Estimates for ideal, clean interfaces

| Compound | Theory | Remark | Work of separation [J/m2] |
|---|---|---|---|
| rhombohedral Sb(0001) on a rhombohedral YOF(01-12) substrate | ML-estimated r2SCAN+rVV10 | this method failed a lab check: work of separation | 0.3 |
| Al(111) on a N-terminated Ti3AlN(111) substrate | ML-estimated r2SCAN+rVV10 | this method has passed no lab check, and failed one on pairs that react | 2.3 |